formula; symmetry; method; colour CIELAB (L*)
orthorhombic Li-Ni-Sn compound Li2Ni2Sn; Cmmm, no. 65; ML-r²SCAN; 79.6
tetragonal Sr-Ag-Al compound Sr2AgAl7; P4mm, no. 99; ML-r²SCAN; 81.7
tetragonal Y2Co3LaSi4 (yttrium cobalt lanthanum silicide); P-4m2, no. 115; ML-r²SCAN; 71.8
triclinic Rh-Cu-Pt compound Rh2Cu7Pt; P-1, no. 2; ML-r²SCAN; 83.8
orthorhombic ZrMoB3 (zirconium molybdenum boride); Cmcm, no. 63; ML-r²SCAN; 78.1
Cr3Al4Ge2; C2; ML-r²SCAN; 76.8
monoclinic Sr-Ca-Ni-Pd compound SrCa5Ni3Pd3; C2/m, no. 12; ML-r²SCAN; 76.1
BaPd5Al2; Immm; ML-r²SCAN; 80.2
monoclinic Hf-Pd-Au compound Hf2Pd3Au4; C2/m, no. 12; ML-r²SCAN; 75.4
YAg4Bi2; R-3m; ML-r²SCAN; 78.9
CaZrAlSn8; Pmma; ML-r²SCAN; 86.8
Ca2NaAs2; P63/mmc; ML-r²SCAN; 55.1